Estimated by a model fitted to DFT

[surrogate r2SCAN+rVV10] P63/mmc Ti2AlN (0001)/P-6m2 NbN (10-10) junction: work of separation = 4.9 J/m2
[surrogate r2SCAN+rVV10] C40-structured VSi2 (11−21)/Fe (110) interface (remark: this method has passed no lab check, and failed one on pairs that react): work of separation = 4.3 J/m2
[surrogate r2SCAN+rVV10] P63/mmc MnAs(10-10) on Fddd RuGa2(010) (remark: this method failed a lab check: work of separation): work of separation = 2 J/m2
[surrogate r2SCAN+rVV10] P63/mmc Ru (0001)/Fm-3m Rb2O (111) junction (remark: this method failed a lab check: work of separation): work of separation = 0.7 J/m2
[surrogate r2SCAN+rVV10] I-43m Pd16S7(110) on F-43m ZrCoBi(110) (remark: this method failed a lab check: work of separation): work of separation = 2.8 J/m2
[surrogate r2SCAN+rVV10] TiAl-ended antiperovskite-structured Ti3AlN (001)/CoAl (110) interface (remark: this method has passed no lab check, and failed one on pairs that react): work of separation = 3.5 J/m2
[surrogate r2SCAN+rVV10] I-42m Cu2CdSiTe4 (110)/Fm-3m BaF2 (110) junction: work of separation = 0.4 J/m2
[surrogate r2SCAN+rVV10] I-4 Ni3P (101)/Cmcm Ca3VN3 (010) junction (remark: this method failed a lab check: work of separation): work of separation = 2 J/m2
[surrogate r2SCAN+rVV10] Pmmn Ag3Sn (100)/P63/mmc Ti (10-11) junction: work of separation = 3.2 J/m2
[surrogate r2SCAN+rVV10] Pm-3m YPd3 (100)/P63/mmc Co (10-10) junction: work of separation = 3.4 J/m2
[surrogate r2SCAN+rVV10] P-31m Ta2N (10-10)/P63/mmc Pt2B (0001) junction: work of separation = 4.2 J/m2
[surrogate r2SCAN+rVV10] Im-3m Cs (100)/Pnma YF3 (010) junction (remark: this method failed a lab check: work of separation): work of separation = 0.3 J/m2
[surrogate r2SCAN+rVV10] P21/c TaON(111) on P4mm BaTiO3(100): work of separation = 1.3 J/m2
[surrogate r2SCAN+rVV10] P-6m2 ZrTe(11-20) on I4/mcm CoSn2(100): work of separation = 1.4 J/m2
[surrogate r2SCAN+rVV10] P63/mmc Hf(0001) on P-421c Pd4S(100): work of separation = 4.9 J/m2
[surrogate r2SCAN+rVV10] I-42d ZnSiAs2(100) on I4/mmm K2MgH4(001): work of separation = 0.5 J/m2
[surrogate r2SCAN+rVV10] Au(001) on In2O3(11−20) (corundum structure) (remark: this method failed a lab check: a work of adhesion's change between two substrates): work of separation = 1.1 J/m2
[surrogate r2SCAN+rVV10] R-3c MgCO3(10-14) on R-3m BaGeF6(01-12): work of separation = 0.8 J/m2
[surrogate r2SCAN+rVV10] Cmce KO (010)/Fmmm Rb2P3 (001) junction: work of separation = 0.6 J/m2
[surrogate r2SCAN+rVV10] Fd-3m ScNi2 (100)/P63/m Nb3Se4 (10-10) junction: work of separation = 2.2 J/m2
[surrogate r2SCAN+rVV10] Pmmn Cu3Ge (001)/P21/c NdPO4 (010) junction (remark: this method failed a lab check: work of separation): work of separation = 0.6 J/m2
[surrogate r2SCAN+rVV10] I4/m Nb5Se4(110) on Fd-3m Ge(111) (remark: this method failed a lab check: work of separation): work of separation = 1.2 J/m2
[surrogate r2SCAN+rVV10] Cmcm V2B3 (010)/P-3m1 BaMg2P2 (10-11) junction (remark: this method failed a lab check: work of separation): work of separation = 1.6 J/m2
[surrogate r2SCAN+rVV10] Fm-3m Cu(100) on P-3m1 BaMg2Sb2(0001) (remark: this method failed a lab check: work of separation): work of separation = 1.5 J/m2
[surrogate r2SCAN+rVV10] Fm-3m Rh(110) on P63/mmc Sr(0001): work of separation = 3.1 J/m2
[surrogate r2SCAN+rVV10] Fm-3m Pb(100) on P63/mmc WB2(0001): work of separation = 2.5 J/m2
[surrogate r2SCAN+rVV10] P4/nmm ZrS (001)/P21/m Ta2Se3 (10-1) junction: work of separation = 0.5 J/m2
[surrogate r2SCAN+rVV10] Pnma LaFeO3 (100)/P63/m Si3N4 (10-10) junction: work of separation = 2.8 J/m2
[surrogate r2SCAN+rVV10] Fm-3m PtSn2(110) on Fm-3m Co2MnSi(110): work of separation = 2.5 J/m2
[surrogate r2SCAN+rVV10] Fm-3m Mg2Si (110)/R3c BiAlO3 (11-20) junction: work of separation = 2.3 J/m2
[surrogate r2SCAN+rVV10] P-4m2 Ga2AsP (100) [zincblende (110)]/Pnma PrScO3 (100) junction: work of separation = 1.4 J/m2
[surrogate r2SCAN+rVV10] Pm-3m NdCd (100)/P6/mmm LaGa2 (10-12) junction: work of separation = 2.3 J/m2